Machine-learning estimates, not calculations

KTaO₃(110) [Pm3̄m] covered by VFeSb(110) [F4̄3m] / surrogate r2SCAN+rVV10 / ideal work of separation 1.86 J m⁻²
Mg(101̄0) [P6₃/mmc] covered by Bi(0001) [R3̄m] / surrogate r2SCAN+rVV10 / ideal work of separation 0.74 J m⁻²
CaIn₂P₂(0001) [P6₃/mmc] covered by HfH₂(101) [I4/mmm] / surrogate r2SCAN+rVV10 (remark: this method failed a lab check: work of separation) / ideal work of separation 1.63 J m⁻²
Y(0001) on TaN-ended Ta2N(10−11) (ε-Fe2N structure) / surrogate r2SCAN+rVV10 (remark: this method has passed no lab check, and failed one on pairs that react) / ideal work of separation 3.1 J m⁻²
LaCuOSe(102) [P4/nmm] covered by SrAgP(101̄2) [P6₃/mmc] / surrogate r2SCAN+rVV10 / ideal work of separation 1.07 J m⁻²
CdSe(112̄0) [P6₃mc] covered by Nb₃Ge(100) [Pm3̄n] / surrogate r2SCAN+rVV10 (remark: this method failed a lab check: work of separation) / ideal work of separation 2.03 J m⁻²
Rh(111)/LaGaO₃(010) (orthorhombic perovskite structure) interface / surrogate r2SCAN+rVV10 (remark: this method failed a lab check: a work of adhesion's change between two substrates) / ideal work of separation 2.1 J m⁻²
ZrAl₃(001) [I4/mmm] covered by Li(100) [Im3̄m] / surrogate r2SCAN+rVV10 / ideal work of separation 1.97 J m⁻²
Co₂FeAl(110) [Fm3̄m] covered by Tm(101̄0) [P6₃/mmc] / surrogate r2SCAN+rVV10 / ideal work of separation 3.42 J m⁻²
Li(110) [Im3̄m] covered by Cr(110) [Im3̄m] / surrogate r2SCAN+rVV10 / ideal work of separation 2.19 J m⁻²
R-3c LaCuO3(10-14) on R-3m Bi(01-12) / surrogate r2SCAN+rVV10 / ideal work of separation 1.17 J m⁻²
Cr₂AlC(0001) [P6₃/mmc] covered by MgCu₂(111) [Fd3̄m] / surrogate r2SCAN+rVV10 / ideal work of separation 4.32 J m⁻²
R-3m PtTe(0001) on Pnma NiGe(011) / surrogate r2SCAN+rVV10 / ideal work of separation 0.94 J m⁻²
BaS(100) [Fm3̄m] covered by SrTl(100) [Pm3̄m] / surrogate r2SCAN+rVV10 (remark: this method failed a lab check: work of separation) / ideal work of separation 0.56 J m⁻²
SiO₂(001) [I4̄2d] covered by MgTe₂(110) [Pa3̄] / surrogate r2SCAN+rVV10 / ideal work of separation 2.03 J m⁻²
InI(001) [Cmcm] covered by RbO(011) [Immm] / surrogate r2SCAN+rVV10 / ideal work of separation 0.26 J m⁻²